Values estimated by a neural network for materials that may not exist

With ML-r2SCAN+rVV10, we obtain for cubic Cu3TaSe4(100) on a cubic LaAlO3(100) substrate (remark: this method failed a lab check) an ideal work of separation (W_sep) of 1.1 J m-2.